Machine-learning estimates, not calculations

formula	functional	remark	work of separation [J/m²]
Sn(101) (I4_1/amd) covered by ErMg(100) (Pm-3m)	surrogate r2SCAN+rVV10	-	2.53
Si(100) (Fd-3m) covered by Nb2GaC(0001) (P6_3/mmc)	surrogate r2SCAN+rVV10	this method failed a lab check: work of separation	3.92
C(110) (Fd-3m) covered by MgB2(10-11) (P6/mmm)	surrogate r2SCAN+rVV10	this method failed a lab check: work of separation	3.35
SrHfO3(010) (Pnma) covered by Cu3TaTe4(100) (P-43m)	surrogate r2SCAN+rVV10	-	0.9
LaMg2(100) (Fd-3m) covered by Mo3B2(201) (P4/mbm)	surrogate r2SCAN+rVV10	-	2.7
AlSb(111)A (F-43m) covered by InF3(0001) (R-3c)	surrogate r2SCAN+rVV10	-	1.01
RbYS2(0001) (R-3m) covered by CuInSe2(101) (I-42d)	surrogate r2SCAN+rVV10	-	0.27
OsAl2(001) (I4/mmm) covered by BaTiF6(11-20) (R-3m)	surrogate r2SCAN+rVV10	-	1.13
NbGa3(101) (I4/mmm) covered by Fe(110) (Im-3m)	surrogate r2SCAN+rVV10	-	3.78
Cmcm BaPd(111) on Fd-3m LiGa(111)	surrogate r2SCAN+rVV10	-	1.1
BaSnO3(100) (Pm-3m) covered by Rb2CaH4(001) (I4/mmm)	surrogate r2SCAN+rVV10	-	1.17
PrPt2(110) (Fd-3m) covered by PtSi(101) (Pnma)	surrogate r2SCAN+rVV10	-	3.1